| Compound | Space group | Method | Static permittivity |
|---|---|---|---|
| trigonal Hf2N2Se | P-3m1 | ML-r²SCAN | 21.6 |
| tetragonal Ba2Zr3FeO9 | P-4m2 | ML-r2SCAN+U and HSE06 | 45.7 |
| CaInCrZrO6 | P21 | ML-r2SCAN+U, with HSE06's ε∞ | 19.2 |
| FeWO4 | P21/c | ML-r2SCAN+U and HSE06 | 37.8 |